{"formula": "Pm-3m VIr3(110) on C2/m Ga2O3(100)", "xc": "ML-r2SCAN+rVV10 with HSE06 band edges", "remark": "this method failed a lab check", "electron barrier [eV]": 0.37}
{"formula": "CuAl(11-2) on top of cubic C(110), lattice match 3", "xc": "ML-r2SCAN+rVV10 with HSE06 band edges", "remark": "this method failed a lab check", "electron barrier [eV]": 4.30}
{"formula": "P6/mmm TaB2(10-12) on P-3m1 CaMg2N2(0001)", "xc": "ML-r2SCAN+rVV10 with HSE06 band edges", "remark": "this method failed a lab check", "electron barrier [eV]": 1.40}
{"formula": "MgPd(100) on top of SiC2N4(111)", "xc": "ML-r2SCAN+rVV10 with HSE06 band edges", "remark": "this method failed a lab check", "electron barrier [eV]": 2.31}
{"formula": "P63/mmc C(0001) on F-43m GaSb(110), fit 2", "xc": "ML-r2SCAN+rVV10 with HSE06 band edges", "remark": "this method failed a lab check", "electron barrier [eV]": 0.58}
{"formula": "P42/mnm Ti2N(110) on Pnma BaSi2O5(100)", "xc": "ML-r2SCAN+rVV10 with HSE06 band edges", "remark": "this method failed a lab check", "electron barrier [eV]": 0.58}
{"formula": "P63/mmc C(0001) on Pnma CaSnO3(001)", "xc": "ML-r2SCAN+rVV10 with HSE06 band edges", "remark": "this method failed a lab check", "electron barrier [eV]": 1.23}
{"formula": "K(111) on top of rhombohedral Ga2O3(01-12)", "xc": "ML-r2SCAN+rVV10 with HSE06 band edges", "remark": "this method failed a lab check", "electron barrier [eV]": 0.38}
{"formula": "TmTl(110) on top of WSe2(0001)", "xc": "ML-r2SCAN+rVV10 with HSE06 band edges", "remark": "this method failed a lab check; 4f levels left out", "electron barrier [eV]": 0.40}
{"formula": "P-3m1 PdTe2(0001) on P4/mbm KAlF4(102)", "xc": "ML-r2SCAN+rVV10 with HSE06 band edges", "remark": "this method failed a lab check", "electron barrier [eV]": 3.93}
{"formula": "Fm-3m Cu(100) on P63mc MgTe(11-20)", "xc": "ML-r2SCAN+rVV10 with HSE06 band edges", "remark": "this method failed a lab check", "electron barrier [eV]": 1.30}
{"formula": "VH2(111) on top of InAs(100)", "xc": "ML-r2SCAN+rVV10 with HSE06 band edges", "remark": "this method failed a lab check", "electron barrier [eV]": -0.14}
{"formula": "Fe(100) on top of ScPtSb(110)", "xc": "ML-r2SCAN+rVV10 with HSE06 band edges", "remark": "this method failed a lab check", "electron barrier [eV]": 0.86}
{"formula": "Cd(0001) on top of AlGaN2(010) [wurtzite (10-10)]", "xc": "ML-r2SCAN+rVV10 with HSE06 band edges", "remark": "this method failed a lab check", "electron barrier [eV]": 2.02}
{"formula": "Ca(100) on top of MgTa2O6(100)", "xc": "ML-r2SCAN+rVV10 with HSE06 band edges", "remark": "this method failed a lab check", "electron barrier [eV]": 0.25}
{"formula": "V3B4(001) on top of KTaO3(100)", "xc": "ML-r2SCAN+rVV10 with HSE06 band edges", "remark": "this method failed a lab check", "electron barrier [eV]": -0.22}
{"formula": "R-3m LiPb(10-11) on P42/mnm ZnF2(110)", "xc": "ML-r2SCAN+rVV10 with HSE06 band edges", "remark": "this method failed a lab check", "electron barrier [eV]": 0.49}
{"formula": "Ti5Al2C3(0001) on top of AlSb(110)", "xc": "ML-r2SCAN+rVV10 with HSE06 band edges", "remark": "this method failed a lab check", "electron barrier [eV]": 0.82}
{"formula": "Au(111) on top of TaBO4(100)", "xc": "ML-r2SCAN+rVV10 with HSE06 band edges", "remark": "this method failed a lab check", "electron barrier [eV]": 1.32}
{"formula": "YGe(001) on top of Zn2SnO4(100) [spinel (110)]", "xc": "ML-r2SCAN+rVV10 with HSE06 band edges", "remark": "this method failed a lab check", "electron barrier [eV]": -0.18}
{"formula": "Pm-3m YAg(100) on P42/mnm TiO2(101)", "xc": "ML-r2SCAN+rVV10 with HSE06 band edges", "remark": "this method failed a lab check", "electron barrier [eV]": 0.40}
{"formula": "Ti(10-11) on top of AgAlS2(101)", "xc": "ML-r2SCAN+rVV10 with HSE06 band edges", "remark": "this method failed a lab check", "electron barrier [eV]": 0.94}
{"formula": "Fm-3m Ag(110) on Cmcm BaCu4S3(010)", "xc": "ML-r2SCAN+rVV10 with HSE06 band edges", "remark": "this method failed a lab check", "electron barrier [eV]": 0.10}
{"formula": "HfN(100) on top of Sr3SiO(100)", "xc": "ML-r2SCAN+rVV10 with HSE06 band edges", "remark": "this method failed a lab check", "electron barrier [eV]": 0.62}
{"formula": "Cu(111) on top of As2O5(100)", "xc": "ML-r2SCAN+rVV10 with HSE06 band edges", "remark": "this method failed a lab check", "electron barrier [eV]": 0.18}
{"formula": "NiSi2(110) on top of hexagonal CdS(11-20)", "xc": "ML-r2SCAN+rVV10 with HSE06 band edges", "remark": "this method failed a lab check", "electron barrier [eV]": 0.16}
{"formula": "Cr3C(011) on top of AlF3(11-20)", "xc": "ML-r2SCAN+rVV10 with HSE06 band edges", "remark": "this method failed a lab check", "electron barrier [eV]": 3.06}
{"formula": "PdCoO2(01-12) on top of Sb2S3(100)", "xc": "ML-r2SCAN+rVV10 with HSE06 band edges", "remark": "this method failed a lab check", "electron barrier [eV]": 0.59}
{"formula": "Nb(110) on top of ZnIn2Se4(100)", "xc": "ML-r2SCAN+rVV10 with HSE06 band edges", "remark": "this method failed a lab check", "electron barrier [eV]": 0.55}
{"formula": "TiSi(210) on top of BaSrTi2O6(110) [perovskite (100)]", "xc": "ML-r2SCAN+rVV10 with HSE06 band edges", "remark": "this method failed a lab check", "electron barrier [eV]": 0.24}
{"formula": "TaRu(101) on top of Mg2NF(001)", "xc": "ML-r2SCAN+rVV10 with HSE06 band edges", "remark": "this method failed a lab check", "electron barrier [eV]": 1.13}
{"formula": "Th(110) on top of BaSrTi2O6(110) [perovskite (100)]", "xc": "ML-r2SCAN+rVV10 with HSE06 band edges", "remark": "this method failed a lab check", "electron barrier [eV]": 0.07}